Surrogate-model predictions

{"compound": "HfO₂", "space_group": "No. 29", "system": "interstitial iron (Feᵢ) diffusion, polar orthorhombic, q = +1", "method": "ML-estimated DFT-r2SCAN", "migration barrier [eV]": 2.24}